Values estimated by a neural network:

Hf2RuIn (P4/mmm) by ML-r2SCAN → TD 273 K
monoclinic PdK2Br4F2 (C2/m) by ML-r2SCAN + SOC → SOC-induced conduction-band spin splitting 0.0 meV
cubic Ag(110) on a tetragonal MnF2(100) substrate by ML-r2SCAN+rVV10 with HSE06 band edges (remark: this method failed a lab check) → p-type Schottky barrier 2.61 eV
orthorhombic AlCuSc2S5 (Cmc2_1) by ML-r2SCAN shifted to the HSE06 gap → absorption threshold for vertical transitions at α = 1 μm⁻¹ 2.13 eV
FeSnGeO4 (P63cm) by ML-r2SCAN+rVV10 → energy of the next conduction band above the lowest one 0.44 eV
film of tetragonal Dy2O2Te(101) on tetragonal TiH2(112), fit 2 by ML-r2SCAN+rVV10 → minimum distance across the interface d_min 2.03 Å
rhombohedral Np3YK4S8 (R-3m) by ML-r2SCAN → crystal binding energy relative to isolated atoms 4.78 eV per atom
orthorhombic Ag3YCa2 (Cmmm) by ML-r2SCAN → interband ε2 at 1.25 eV 7.4
tetragonal Ti2Pb3O7 (I4/mmm) by ML-r2SCAN → r²SCAN bandgap excluding SOC 1.88 eV
trigonal Pd2Rh2MgCa (P-3m1) by ML-r2SCAN → Fermi velocity vF (rms) 3.50 ×10⁵ m/s
ScPaGa2N8 (I-4) by ML-r2SCAN → mh (∥ ab) 1.00 m_e
rhombohedral Ga4Zn8Zr9MgY2 (R-3m) by ML-r2SCAN+D4 → Young modulus 137 GPa